Estimates for ideal, clean interfaces

Within ML-r2SCAN+rVV10, P63/mmc AuSn(0001) on R-3m RbLaO2(0001) (remark: this method failed a lab check: work of separation) is found to have a work of separation W_sep of 0.69 J/m².
Within ML-r2SCAN+rVV10, a Pd₂Si(101̄0) [P6̄2m]/HgIn(101̄4) [R3̄m] junction is found to have a work of separation W_sep of 2.09 J/m².
a Hf₃Al₃C₅(0001) [P6₃/mmc]/LiCoO₂(101̄4) [R3̄m] junction was studied in ML-r2SCAN+rVV10 (remark: this method failed a lab check: work of separation), where its work of separation W_sep equals 3.29 J/m².
Within ML-r2SCAN+rVV10, a HfO₂(100) [P4₂/nmc]/BiVO₄(010) [Pbcn] junction is found to have a work of separation W_sep of 1.23 J/m².
Within ML-r2SCAN+rVV10, a Nb₃Ge(100) [Pm3̄n]/Nb₂C(100) [Pnma] junction is found to have a work of separation W_sep of 5.19 J/m².
Within ML-r2SCAN+rVV10, a VTc(110) [Pm3̄m]/Li₂Se(110) [Fm3̄m] junction (remark: this method failed a lab check: work of separation) is found to have a work of separation W_sep of 1.56 J/m².
P6322 Ni3N(0001) on I41md NbP(103) was studied in ML-r2SCAN+rVV10, where its work of separation W_sep equals 4.09 J/m².
Within ML-r2SCAN+rVV10, a BaNb₇O₉(001) [P4/mmm]/LaSe(100) [Fm3̄m] junction is found to have a work of separation W_sep of 2.36 J/m².